Machine-learning estimates for known or invented materials (not first-principles results)

Task: estimate the ML-DFT (r2SCAN) result for CaIrNi₂ (No. 123).
Answer: reflectivity (650 nm) 64.1 %